# Values estimated by a neural network for materials that may not exist (not calculations)

Within ML-r²SCAN+rVV10, melt-quenched amorphous S51Te27Ge22 (remark: a learned potential made the glass) is found to have a density (d) of 3.64 g cm⁻³.

Within ML-DFT (r2SCAN), Nb2La5O12 (C2/m, monoclinic) is found to have a bulk modulus K of 139 GPa.

V2TiLa8Te20 (C2/m, monoclinic) was studied in ML-DFT (r2SCAN), where its modulus of elasticity in shear equals 19.9 GPa.

amorphous Si66Mg34 oxynitride with 21% N was studied in ML-DFT (r2SCAN) (remark: a learned potential made the glass), where its energy of formation per atom equals -2.48 eV per atom.

The (001) surface of Cu11Au7N2 (P1) was studied in ML-RPBE, where its energy of sulfur adsorption with the revised Perdew–Burke–Ernzerhof (RPBE) functional equals -0.39 eV.

Within ML-DFT (r2SCAN), Sr2RuCu (Fm-3m, cubic) is found to have a formation energy of 0.24 eV per atom.

Within ML-DFT (r2SCAN), Cu17Al3Y11Ge6 (P4/mmm, tetragonal) is found to have a predicted band-gap energy of 0.00 eV.

Within ML-r²SCAN+rVV10 with HSE06 band edges, Li_{Cd} in CdMg2Te3 (Cc, monoclinic) (remark: further charges may be stable) is found to have an acceptor ionization energy (1-/0) of 0.43 eV.